Crystal & Space group & Functional & Transverse sound speed [km/s] \\
\hline
Ti$_{3}$Ni$_{4}$Al$_{2}$ & P-3m1, no. 164 & ML-DFT (r2SCAN) & 2.95 \\